Note: every value here is a machine-learned estimate of the named method's result; none was calculated or measured. Some random noise has been added.

System: the Al-on-Sn substitution and Mo at an interstitial site side by side in rutile SnO2; functional: estimated HSE06; pair binding energy (energy of the isolated neutral defects minus that of the neutral pair): 4.4 eV.
When the nearest-neighbour pair of an extra H atom between lattice sites and C substituting for Be in wurtzite BeO is treated with estimated HSE06, the association energy (energy released on pairing, with all species neutral) is 1.58 eV.
The estimated HSE06 pair binding energy for HfSiO4 (I41/amd) containing a single Ga atom replacing Hf and the Co_Hf substitutional defect as nearest neighbours (remark: all defects neutral) is about 0.8 eV.
This section concerns InGaAs2 (P-4m2) with Be occupying one In site sitting right next to an extra Au atom between lattice sites, whose pair binding energy (neutral charge states, negative if unbound) in estimated HSE06 is about 0.68 eV.
For the defect-pair binding energy (all species neutral, positive for attraction) for bulk 2H-MoS2 with the Co_i defect sitting right next to the Al_i defect, the estimated HSE06 value is 1.0 eV.
The estimated HSE06 data give the neutral binding energy (referenced to the two isolated neutral defects, positive if pairing is favoured) for the first-neighbour pair formed by substitutional As on the O site and a single Se atom replacing O in rutile GeO2 as 1.2 eV.
[estimated HSE06] The binding energy for interstitial Hf as a nearest neighbour of Se at a site normally held by O in HfO2 (Pca21) (remark: all defects neutral) is 0.6 eV.
With the estimated HSE06 functional, the neutral-state binding energy for the Cr-on-In substitution directly beside the Ta_i defect in InGaAs2 works out to 1.7 eV.
The estimated HSE06 result for the pair binding strength (energy by which the neutral pair lies below its separate neutral constituents) of monolayer MoS2 containing a single F atom replacing S and a single Te atom replacing S as nearest neighbours is about 0.47 eV.
